Estimates, from a fitted model

Table. ML-estimated volume per atom [Å^3].
U3NiS3O2 17.19
AgNpH2SeS7 (C2/c) 21.3
Rb2NpMn12S16Cl10 23.3
AsH8NaO10U 11.09
ThTe2CrO9 12.95
Cs2U2Cr2O17 18.74
RbPo2Cl5 30.7
Li6Sc3U2Ru3O20 10.98